Estimates for ideal, clean interfaces

formula, theory, remark, work of separation [J/m²]
ThNi2 (10-10)/RuAl (100) interface, estimated r²SCAN+rVV10, -, 5.19
NbB2 (10-11)/Re (0001) interface, estimated r²SCAN+rVV10, -, 4.11
Nb (111)/In (101) interface, estimated r²SCAN+rVV10, -, 2.87
interface between La (111) and Nb2O5 (100), estimated r²SCAN+rVV10, this method failed a lab check: a work of adhesion's change between two substrates, 2.24
P6/mmm YB2(10-11) on Fdd2 PtF4(010), estimated r²SCAN+rVV10, this method failed a lab check: work of separation, 5.39
Cmcm ZrSi2(001) on Fm-3m YB12(110), estimated r²SCAN+rVV10, -, 2.97
Fm-3m Cu(100) on Pm-3n Nb3Au(100), estimated r²SCAN+rVV10, -, 3.88
NiSb (10-11)/ScAs (100) interface, estimated r²SCAN+rVV10, -, 1.68
Cu (111)/FeSn (0001) interface, estimated r²SCAN+rVV10, -, 3.19
interface between V (110) and YF3 (010), estimated r²SCAN+rVV10, this method failed a lab check: a work of adhesion's change between two substrates, 0.76
interface between Pb (001) and Ta2O5 (110), estimated r²SCAN+rVV10, this method failed a lab check: a work of adhesion's change between two substrates, 0.63
Au (110)/Zr5Te6 (10-11) interface, estimated r²SCAN+rVV10, -, 1.62